Machine-learning estimates, not calculations

[surrogate r²SCAN+rVV10] Pa(101) on a ZrNi3(0001) substrate: work of separation = 4.33 J/m²
[surrogate r²SCAN+rVV10] ZnGa2O4(110) on a NiFe2O4(100) [spinel (110)] substrate: work of separation = 4.16 J/m²
[surrogate r²SCAN+rVV10] Ba3SiO5(110) on a rhombohedral LaAlO3(01-12) substrate: work of separation = 1.76 J/m²
[surrogate r²SCAN+rVV10] CaO(100) on a ScNbO4(11-1) substrate: work of separation = 0.85 J/m²
[surrogate r²SCAN+rVV10] SrSnO3(001) on a LiZnP(110) substrate: work of separation = 1.51 J/m²
[surrogate r²SCAN+rVV10] TaNi3(001) on a cubic C(111) substrate (remark: this method failed a lab check: work of separation): work of separation = 5.15 J/m²
[surrogate r²SCAN+rVV10] P63/mcm Mn5Ge3(10-10) on Pm-3m ThRh3(111): work of separation = 3.28 J/m²
[surrogate r²SCAN+rVV10] Ta6S(10-1) on a Si2N2O(100) substrate (remark: this method failed a lab check: work of separation): work of separation = 3.19 J/m²
[surrogate r²SCAN+rVV10] LuIr2(100) on an YbHg(110) substrate: work of separation = 2.99 J/m²
[surrogate r²SCAN+rVV10] Pnma LaGaO3(001) on Fm-3m CsH(110): work of separation = 0.75 J/m²
[surrogate r²SCAN+rVV10] cubic CdS(110) on a Zn2SnO4(010) [spinel (110)] substrate: work of separation = 1.4 J/m²
[surrogate r²SCAN+rVV10] DyH2(111) on a CaO(100) substrate (remark: this method failed a lab check: work of separation): work of separation = 0.56 J/m²
[surrogate r²SCAN+rVV10] P42/mnm Ti2N(110) on Pnnm Pd2B(101): work of separation = 4.42 J/m²
[surrogate r²SCAN+rVV10] Ga2AsP(001) [zincblende (100)] on a SiS2(110) substrate: work of separation = 0.2 J/m²
[surrogate r²SCAN+rVV10] R-3m MoB2(10-14) on Cmcm Pd3S(111): work of separation = 3.25 J/m²
[surrogate r²SCAN+rVV10] Mo(110)/Si-terminated W5Si3-type W5Si3(110) stack (remark: this method has passed no lab check, and failed one on pairs that react): work of separation = 3.96 J/m²